1. PdCu3 (100) grown on Pb2O3 (100): ML-r²SCAN+rVV10 (remark: this method failed a lab check) ideal work of separation 1.5 J m-2
2. interface of Ga0.0625In0.9375As with Al0.375In0.625Sb, coherently strained to (001)-oriented In0.75Ga0.25Sb: ML-HSE06 with spin–orbit coupling (remark: this method failed a lab check) valence band lineup (In0.9375Ga0.0625As measured from In0.625Al0.375Sb) -0.1 eV
3. TaFe2Mg in P1, #1: ML-r2SCAN intraband plasma frequency 1.8 eV
4. Sc2TiInC in P4/mmm, #123: ML-r2SCAN estimated E_gap 0.0 eV
5. Li3LaSb2 in P-3m1, #164, Ca_La, at the chemical potential limit most favorable to the defect: ML-r²SCAN with HSE06 band edges (remark: further charges may be stable) E_form (EF at midgap) 0.2 eV
6. interface of Ga0.6875In0.3125Sb with Ga0.1875In0.8125As, coherently strained to (001)-oriented InP: ML-HSE06 with spin–orbit coupling (remark: this method failed a lab check) valence band lineup (In0.3125Ga0.6875Sb measured from In0.8125Ga0.1875As) 0.9 eV
7. barium pyrophosphate in Amm2, #38, neutral V_O, under oxygen-rich conditions: ML-r2SCAN energy of formation 4.5 eV
8. HfGe/ZnTe (001): ML-r2SCAN specific interface energy γi 0.8 J m-2
9. PtTe2 on AlGaAs2(001): ML-r2SCAN specific interface energy γi 0.6 J m-2
10. amorphous indium-antimony-selenium (11 at.% In, 11 at.% Sb and 78 at.% Se): ML-r²SCAN with HSE06's shift (remark: a learned potential made the glass; this method failed a lab check) estimated Tauc band gap 1.2 eV
11. TaB2/Si (110): ML-r2SCAN specific interface energy γi 1.1 J m-2
12. Cu6MoO8 in Pm-3, Cu and O on each other's sites, charge: 0: ML-r²SCAN+U total energy change on exchanging the positions of two nearby atoms 4.1 eV
13. ordered Ba10.5Ca2.5S7 in Pbcm, #57: ML-r2SCAN intraband plasma frequency 0.8 eV
14. ScInTe2F2 in P1, #1: ML-HSE06 estimated E_gap 1.7 eV
15. BeTe in F-43m, Te migration by the vacancy mechanism, charge: -2, path: the easiest: ML-r²SCAN+rVV10 on a learned potential's paths diffusion energy barrier 2.4 eV
16. ZrSiS (001) grown on BaS (100): ML-r²SCAN+rVV10 (remark: this method failed a lab check) ideal work of separation 0.4 J m-2
17. AgInSe2 in I-42d, Cd on Ag's site: ML-HSE06 (remark: further charges may be stable) trap level Et − Ev (1+/0) 0.9 eV
18. Mg6ZnCdZr8O24 in R3, #146: ML-r2SCAN ΔEf -3.2 eV atom⁻¹
19. CaNiP2S7 (001) surface in P-1, #2, from the bulk band edges: ML-r²SCAN+U E_vac − E_VBM 6.4 eV
20. interface of Ca0.5Ba0.5TiO3 with LaSc0.5Ga0.5O3, coherently strained to (001)-oriented LaScO3: an ML model of a dielectric-dependent hybrid with spin–orbit coupling (remark: this method failed a lab check) valence band lineup (Ba0.5Ca0.5TiO3 measured from LaGa0.5Sc0.5O3) 0.3 eV
21. AuHf on amorphous Al2O3 with 2 O/nm² between them: ML-r2SCAN (remark: a learned potential made the glass; this method failed a lab check) effective metal work function 3.9 eV
22. NAl(BO3)2 in Cmce, #64: ML-r²SCAN+U+rVV10 estimated E_gap 2.7 eV
23. P63/mmc AgCoO2(0001) on Pmc21 AlInN2(100) [wurtzite (11-20)]: ML-r²SCAN+rVV10 (remark: this method failed a lab check) ideal work of separation 1.9 J m-2
24. lithium zinc silicate in P-1, #2: ML-r2SCAN me* 0.5 m₀